Estimates, from a fitted model

compound | ML-estimated bandgap [eV]
Cs3Ba2Al3Mo7O28, 4.00
Rb2SnBr4I2, 1.88
ordered Sn0.6Si0.4P0.8Sb3.2, 0.46
Yb0.8Sr0.2F, 1.11
Na1.9CuAg0.1SbS3, 1.79
ErTeBr, 2.14
Al0.64Ga0.36N, 4.83
In0.1Ga0.9Sb0.1P0.9, 1.88
Zn1.92O0.78F0.21N0.09, 2.04
Tl0.12Co1.88GeO4, 3.08
CoHg3(SeCl2)2, 2.20
MnS6TeY4, 1.95
CsFeSbTe3, 0.49
Ba2MnMoS6, 1.26
Rb0.9Ag0.1Bi3Se5, 0.52
VZr3Tl7S12, 1.37
Cd0.93Mg0.07CO3, 4.87
KNb3Te1.3S0.7O12, 3.40
Rb3SmNbAgS6, 2.18
La4MnS10Tb2, 1.92
Ba2AlSbO6, 3.82
Te2WO7, 3.47
Cu10Cd2Bi4S13, 1.01
KTl2GeSe4, 1.62
Rb3Li4La4.9B2.1O14, 5.33
SmHI2, 3.49
LiIn2Te3SbSe2, 1.08
ZnTm2O4, 4.68
Rb2Sc0.05V0.95AgS4, 1.78
Cu2ZnSnS2O2, 1.42
La0.95Sb0.05MnAsO, 0.96
BaZr0.8Fe0.2O3, 2.83